Calculated results with some random noise added

approximate DFT-HSE06 gives the Sn-W pair (Sn_Hf–W_Hf) in baddeleyite-type hafnium(IV) oxide a (0/-2) thermodynamic transition level above the valence band edge of 4.5 eV. approximate DFT-HSE06 predicts that the C-Hf pair (C_Al–Hf_Al) in α-aluminum(III) oxide (remark: C_Al–Hf_Al(0) has rearranged away from the named sites) has a (+2/0) thermodynamic transition level above the valence band edge of 4.17 eV.